ML estimates (not simulated directly):

[ML-r2SCAN with HSE06's shift] a-GeSiSe (atomic ratio Ge:Si:Se = 25:19:56) (remark: a learned potential made the glass; this method failed a lab check): estimated Tauc gap = 1.47 eV
[ML-r2SCAN with HSE06's shift] a-Zr–Ta–La–O (17.5 at.% Zr, 8.6 at.% Ta, 6.9 at.% La and 66.9 at.% O) (remark: a learned potential made the glass; this method failed a lab check): estimated Tauc gap = 5.00 eV
[ML-r2SCAN with HSE06's shift] a-B27.6La12.4O60 (remark: a learned potential made the glass; this method failed a lab check): estimated Tauc gap = 6.55 eV
[ML-r2SCAN with HSE06's shift] amorphous Zr56Hf37Sr7 oxide (remark: a learned potential made the glass; this method failed a lab check): estimated Tauc gap = 5.21 eV
[ML-r2SCAN with HSE06's shift] a-La33.5Zr5.4O61.1 (remark: a learned potential made the glass; this method failed a lab check): estimated Tauc gap = 4.97 eV
[ML-r2SCAN with HSE06's shift] a-Zr–Hf–O–N (28.8 at.% Zr, 9.6 at.% Hf, 30.8 at.% O and 30.8 at.% N) (remark: a learned potential made the glass; this method failed a lab check): estimated Tauc gap = 3.00 eV
[ML-r2SCAN with HSE06's shift] amorphous Hf67Lu19N8La6 oxide (remark: a learned potential made the glass; this method failed a lab check): estimated Tauc gap = 4.81 eV
[ML-r2SCAN with HSE06's shift] a-GeSiTe (atomic ratio Ge:Si:Te = 19:10:71) (remark: a learned potential made the glass; this method failed a lab check): estimated Tauc gap = 0.67 eV
[ML-r2SCAN with HSE06's shift] amorphous K37B24Ti21Ga18 oxide (remark: a learned potential made the glass; this method failed a lab check): estimated Tauc gap = 4.85 eV
[ML-r2SCAN with HSE06's shift] a-Si–La–Zr–O (20.1 at.% Si, 8.3 at.% La, 6.2 at.% Zr and 65.3 at.% O) (remark: a learned potential made the glass; this method failed a lab check): estimated Tauc gap = 5.94 eV
[ML-r2SCAN with HSE06's shift] a-Si–Mg–O–N (31.1 at.% Si, 12.1 at.% Mg, 21.6 at.% O and 35.2 at.% N) (remark: a learned potential made the glass; this method failed a lab check): estimated Tauc gap = 4.88 eV
[ML-r2SCAN with HSE06's shift] a-Te21.7Si10.7Ti1O66.7 (remark: a learned potential made the glass; this method failed a lab check): estimated Tauc gap = 3.69 eV
[ML-r2SCAN with HSE06's shift] a-Hf29.1Ba6.4O64.5 (remark: a learned potential made the glass; this method failed a lab check): estimated Tauc gap = 5.52 eV
[ML-r2SCAN with HSE06's shift] a-SbSeS (atomic ratio Sb:Se:S = 5:84:11) (remark: a learned potential made the glass; this method failed a lab check): estimated Tauc gap = 1.42 eV
[ML-r2SCAN with HSE06's shift] a-Al–Si–O–N (35.1 at.% Al, 4.8 at.% Si, 55.9 at.% O and 4.2 at.% N) (remark: a learned potential made the glass; this method failed a lab check): estimated Tauc gap = 5.44 eV
[ML-r2SCAN with HSE06's shift] a-Si–Al–P–O (20.8 at.% Si, 13.1 at.% Al, 1.4 at.% P and 64.7 at.% O) (remark: a learned potential made the glass; this method failed a lab check): estimated Tauc gap = 6.60 eV
[ML-r2SCAN with HSE06's shift] a-Hf–Al–Mg–O (22 at.% Hf, 9.2 at.% Al, 5.5 at.% Mg and 63.3 at.% O) (remark: a learned potential made the glass; this method failed a lab check): estimated Tauc gap = 5.64 eV
[ML-r2SCAN with HSE06's shift] a-TiTeSe (atomic ratio Ti:Te:Se = 19:28:53) (remark: a learned potential made the glass; this method failed a lab check): estimated Tauc gap = 1.06 eV
[ML-r2SCAN with HSE06's shift] a-Hf–Al–O–N (31.8 at.% Hf, 9.5 at.% Al, 20.6 at.% O and 38.2 at.% N) (remark: a learned potential made the glass; this method failed a lab check): estimated Tauc gap = 3.15 eV
[ML-r2SCAN with HSE06's shift] a-Mg–Zr–Ba–O (16.3 at.% Mg, 14.2 at.% Zr, 12.4 at.% Ba and 57.1 at.% O) (remark: a learned potential made the glass; this method failed a lab check): estimated Tauc gap = 5.10 eV
[ML-r2SCAN with HSE06's shift] a-SrTeSe (atomic ratio Sr:Te:Se = 34:60:6) (remark: a learned potential made the glass; this method failed a lab check): estimated Tauc gap = 1.45 eV
[ML-r2SCAN with HSE06's shift] amorphous Si81Mg19 oxide (remark: a learned potential made the glass; this method failed a lab check): estimated Tauc gap = 6.70 eV
[ML-r2SCAN with HSE06's shift] a-Zn–Te–Ti–O (18.6 at.% Zn, 18.6 at.% Te, 2.4 at.% Ti and 60.5 at.% O) (remark: a learned potential made the glass; this method failed a lab check): estimated Tauc gap = 3.76 eV
[ML-r2SCAN with HSE06's shift] amorphous Co63Zn37 oxide (remark: a learned potential made the glass; this method failed a lab check): estimated Tauc gap = 3.39 eV
[ML-r2SCAN with HSE06's shift] amorphous Al81Y19 oxynitride with 63% N (remark: a learned potential made the glass; this method failed a lab check): estimated Tauc gap = 3.96 eV
[ML-r2SCAN with HSE06's shift] a-Al32.6P3.4Ta1.9O62.1 (remark: a learned potential made the glass; this method failed a lab check): estimated Tauc gap = 5.62 eV
[ML-r2SCAN with HSE06's shift] a-Si–B–O (24.9 at.% Si, 10.2 at.% B and 65 at.% O) (remark: a learned potential made the glass; this method failed a lab check): estimated Tauc gap = 8.22 eV
[ML-r2SCAN with HSE06's shift] a-Y–Hf–Si–O–N (21.4 at.% Y, 11.9 at.% Hf, 5 at.% Si, 53.7 at.% O and 8 at.% N) (remark: a learned potential made the glass; this method failed a lab check): estimated Tauc gap = 4.35 eV
[ML-r2SCAN with HSE06's shift] a-Ga–Si–B–O–N (24 at.% Ga, 10 at.% Si, 9.6 at.% B, 28.2 at.% O and 28.2 at.% N) (remark: a learned potential made the glass; this method failed a lab check): estimated Tauc gap = 3.71 eV
[ML-r2SCAN with HSE06's shift] amorphous Zr47Nb32Ta21 oxide (remark: a learned potential made the glass; this method failed a lab check): estimated Tauc gap = 4.40 eV
[ML-r2SCAN with HSE06's shift] a-NiGeTeSe (atomic ratio Ni:Ge:Te:Se = 10:31:23:36) (remark: a learned potential made the glass; this method failed a lab check): estimated Tauc gap = 0.95 eV
[ML-r2SCAN with HSE06's shift] amorphous Hf36Al34Si30 oxynitride with 15% N (remark: a learned potential made the glass; this method failed a lab check): estimated Tauc gap = 4.78 eV